Estimates for ideal, clean interfaces

At the ML-estimated r²SCAN+rVV10 level, LaCu2 (10-11) with a ZrC (100) overlayer shows an ideal work of separation (W_sep) of 1.95 J/m².
According to ML-estimated r²SCAN+rVV10, KYS2 (10-14) with a VTc (110) overlayer (remark: this method failed a lab check: work of separation) has an ideal work of separation (W_sep) of 1.31 J/m².
At the ML-estimated r²SCAN+rVV10 level, Pmc21 AlGaN2(110) [wurtzite (10-10)] on C2/c ZnSiO3(100) shows an ideal work of separation (W_sep) of 2.34 J/m².
At the ML-estimated r²SCAN+rVV10 level, Bi12GeO20 (110) with a SiO2 (100) [I-42d] overlayer shows an ideal work of separation (W_sep) of 1.7 J/m².
At the ML-estimated r²SCAN+rVV10 level, Nb2Se3 (10-1) with an YGa2 (11-20) overlayer shows an ideal work of separation (W_sep) of 0.85 J/m².
According to ML-estimated r²SCAN+rVV10, Pt3Sn (111) on a Ti-ended Ti3AlC2 (0001) substrate (remark: this method has passed no lab check, and failed one on pairs that react) has a separation work of 4.98 J/m².
At the ML-estimated r²SCAN+rVV10 level, hexagonal MoTe2 (0001) with a MgPdF6 (0001) overlayer shows an ideal work of separation (W_sep) of 0.64 J/m².
According to ML-estimated r²SCAN+rVV10, Sr2Nb2O7 (010) with a rhombohedral BaTiO3 (11-20) overlayer has an ideal work of separation (W_sep) of 1.04 J/m².
According to ML-estimated r²SCAN+rVV10, trigonal SiO2 (10-11) with a WC (11-20) overlayer (remark: this method failed a lab check: work of separation) has an ideal work of separation (W_sep) of 2.69 J/m².
According to ML-estimated r²SCAN+rVV10, ZrSiSe (001) with a SrSn2As2 (0001) overlayer has an ideal work of separation (W_sep) of 0.4 J/m².
At the ML-estimated r²SCAN+rVV10 level, triclinic HfZrO4 (110) [baddeleyite (110)] with a KBr (100) overlayer shows an ideal work of separation (W_sep) of 0.58 J/m².
At the ML-estimated r²SCAN+rVV10 level, CaCd2Sb2 (0001) with a CrSb (0001) overlayer (remark: this method failed a lab check: work of separation) shows an ideal work of separation (W_sep) of 1.25 J/m².
According to ML-estimated r²SCAN+rVV10, R-3m PdCoO2(01-12) on Pnnm In4Se3(010) (remark: this method failed a lab check: work of separation) has an ideal work of separation (W_sep) of 0.66 J/m².
According to ML-estimated r²SCAN+rVV10, P4/nmm InBi(001) on I4/mcm Cr5B3(001) has an ideal work of separation (W_sep) of 2.37 J/m².
At the ML-estimated r²SCAN+rVV10 level, IrSi (101) with a Nb4O5 (101) overlayer shows an ideal work of separation (W_sep) of 2.74 J/m².
According to ML-estimated r²SCAN+rVV10, R-3m MoB2(10-14) on Pm-3n V3Si(110) has an ideal work of separation (W_sep) of 4.96 J/m².